Surrogate-model predictions

| Compound | System | Method | Stabilization energy of the pair in In_Hf(-1) + Na_Hf(+1) → In_Hf–Na_Hf(0) [eV] |
|---|---|---|---|
| monoclinic HfO2 | In atom occupying a Hf site paired with Na substituting for Hf | estimated HSE06 | 0.7 |